| Compound | Space group | Method | Estimated minimum vertical band gap in the presence of SOC [eV] |
|---|---|---|---|
| monoclinic CsCu2AuSe2 | C2/m | ML-HSE06 | 2.45 |
| monoclinic GeTeS4 | C2/m | ML-HSE06 | 1.25 |
| HfGeTe4 | Cmc21 | ML-r2SCAN+rVV10 | 0.47 |
| orthorhombic Zn2BrClF2 | Cmmm | ML-r2SCAN+rVV10 | 3.79 |